Machine-learning estimates, not calculations

HfO2 (hafnium dioxide) (Pca21), titanium–lutetium complex (TiHf–LuHf) by surrogate HSE (remark: shallow levels aren't counted) -> (3-/2-) defect level above the top of the valence band 5.37 eV
α-aluminium oxide, vacancy–phosphorus complex (VAl–PAl) by ML-estimated HSE (remark: shallow levels aren't counted) -> (+/2+) defect level above the top of the valence band 0.79 eV